Estimates for ideal, clean interfaces

{"formula": "molybdenum phosphide (0001) (P-6m2)/magnesium orthogermanate (111) (Fd-3m)", "xc": "estimated r²SCAN+rVV10", "remark": "this method failed a lab check: work of separation", "work of interfacial separation [J/m2]": 3.3}
{"formula": "Ni₃Ge(111) (Pm-3m)/lithium(110) (Im-3m)", "xc": "estimated r²SCAN+rVV10", "work of interfacial separation [J/m2]": 2.2}
{"formula": "lithium arsenide (0001) (P6₃/mmc)/CsS(010) (Immm)", "xc": "estimated r²SCAN+rVV10", "work of interfacial separation [J/m2]": 0.3}
{"formula": "TaNi₃(001) (Pmmn)/YbPd(111) (Pm-3m)", "xc": "estimated r²SCAN+rVV10", "work of interfacial separation [J/m2]": 3.5}
{"formula": "Pnma FeB(210) on C2/m Nb2Se(001)", "xc": "estimated r²SCAN+rVV10", "work of interfacial separation [J/m2]": 1.8}
{"formula": "cerium(111) on W-terminated tungsten carbide (0001) (tungsten carbide type)", "xc": "estimated r²SCAN+rVV10", "remark": "this method has passed no lab check, and failed one on pairs that react", "work of separation (WoS) [J/m2]": 3.6}
{"formula": "Cmcm TaB(001) on I4/mmm In(101)", "xc": "estimated r²SCAN+rVV10", "work of interfacial separation [J/m2]": 2.6}
{"formula": "Ga₃PO₇(11-20) (R3m)/indium antimonide (110) (F-43m)", "xc": "estimated r²SCAN+rVV10", "work of interfacial separation [J/m2]": 1.5}
{"formula": "Fm-3m TaC(100) on Fm-3m ZrN(100)", "xc": "estimated r²SCAN+rVV10", "work of interfacial separation [J/m2]": 3.8}
{"formula": "zirconium monotelluride (10-11) (P-6m2)/Ag₂BaSnS₄(100) (I222)", "xc": "estimated r²SCAN+rVV10", "remark": "this method failed a lab check: work of separation", "work of interfacial separation [J/m2]": 1.6}
{"formula": "copper(100) (Fm-3m)/cesium zirconium chloride (111) (Fm-3m)", "xc": "estimated r²SCAN+rVV10", "remark": "this method failed a lab check: work of separation", "work of interfacial separation [J/m2]": 0.3}
{"formula": "zirconium pentatelluride (010) (Cmcm)/bismuth(0001) (R-3m)", "xc": "estimated r²SCAN+rVV10", "work of interfacial separation [J/m2]": 0.3}
{"formula": "Fm-3m MgO(100) on F-43m TbNiSb(100)", "xc": "estimated r²SCAN+rVV10", "work of interfacial separation [J/m2]": 0.8}
{"formula": "zinc carbonate (10-14) (R-3c)/NaInS₂(10-11) (R-3m)", "xc": "estimated r²SCAN+rVV10", "work of interfacial separation [J/m2]": 0.4}
{"formula": "LaGa₂(10-11) (P6/mmm)/barium zinc oxysulfide (110) (Cmcm)", "xc": "estimated r²SCAN+rVV10", "remark": "this method failed a lab check: work of separation", "work of interfacial separation [J/m2]": 1.6}
{"formula": "Pa-3 PtP2(110) on Pnma LaRhO3(100)", "xc": "estimated r²SCAN+rVV10", "work of interfacial separation [J/m2]": 2.5}